Estimates for ideal, clean interfaces

Compound  Functional  Remark  Interface separation energy [J/m²]
orthorhombic Y4C5(010) on top of trigonal TiSe2(0001)  ML-estimated r2SCAN+rVV10  -  1.56
P63/mmc La(0001) on Fm-3m Rh(110)  ML-estimated r2SCAN+rVV10  -  4.58
bcc V(100) on top of rhombohedral Ba2BiSbO6(11-20)  ML-estimated r2SCAN+rVV10  this method failed a lab check: work of separation  3.53
Pm-3n Mo3Si(110) on P21/m TaS3(10-1)  ML-estimated r2SCAN+rVV10  -  2.54
cubic V3Sb(100) on top of orthorhombic Pd3B(110)  ML-estimated r2SCAN+rVV10  -  4.09
tetragonal Ti4O5(100) on top of NiAs-type RhTe(10-11)  ML-estimated r2SCAN+rVV10  -  2.55
cubic ZrB12(111) on top of α-Ga(100)  ML-estimated r2SCAN+rVV10  -  2.32
B2 ErMg(111) on top of trigonal BaMg2Sb2(0001)  ML-estimated r2SCAN+rVV10  this method failed a lab check: work of separation  1.51
cubic ZrRu(110) on top of NaCl-type ThGe(100)  ML-estimated r2SCAN+rVV10  -  2.9
tetragonal V5Si3(101) on top of hexagonal TaB2(0001)  ML-estimated r2SCAN+rVV10  -  4.87
hexagonal Hf(0001) on top of hexagonal Cr2AlC(0001)  ML-estimated r2SCAN+rVV10  -  4.89
cubic RbH(100) on top of cubic NaF(100)  ML-estimated r2SCAN+rVV10  -  0.22
B2 HoRh(100) on top of Ruddlesden-Popper Ca3Ti2O7(100)  ML-estimated r2SCAN+rVV10  this method failed a lab check: work of separation  1.66
bcc Na(100) on top of tetragonal Pb2ZrTiO6(110) [perovskite (100)]  ML-estimated r2SCAN+rVV10  this method failed a lab check: work of separation  1.26
cubic TiN(100) on top of cubic SrMnO3(110)  ML-estimated r2SCAN+rVV10  this method failed a lab check: work of separation  2.14
fcc Cu(111) on top of fcc Th(110)  ML-estimated r2SCAN+rVV10  -  2.67